Estimates, from a fitted model

ML-estimated static dielectric constant
ScCrS₃: 16.6
H₃MoClO₄: 6.3
triclinic Na₂Cr₂S₇ (P-1): 9.7
Se₃SnO₈: 12.0
TbTiNbO₆: 28.3
RbYNb₂O₇: 51
La0.3Ca0.7MnO3: 30.1
Tb₂MgCu₃O₇: 12.9
NdGa₃O₆: 13.3
scandium tantalate: 23.4
Sc₀.₀₁₅₅Te₀.₇₅₅Sb₀.₂₄₃₅Zn₀.₉₈₆: 11.8
Ca₀.₀₉Sr₀.₉₁MnO₃: 54
Mg₀.₉Ni₀.₁Co₂O₄: 9.5
Ba₅Ta₃In₄N₃O₁₄: 31.0
Gd₂MnCdO₆: 20.0
BiTiTaO₆: 106
K₄EuCl₇: 5.8
ZnGa₂N₀.₁₄O₃.₈₆: 10.1
NbTiAlO₆: 25.6
Ba₂LaNbN₆: 23.1
CuBrF: 6.4
Ca₃S₆W: 12.2
Li₂GeMo₃S₈: 11.4